Estimated by a model fitted to DFT

diamond-cubic silicon, Si-vacancy-assisted migration of Si-site Zn, net charge -4 by ML-predicted DFT (r2SCAN) -> migration barrier 1.69 eV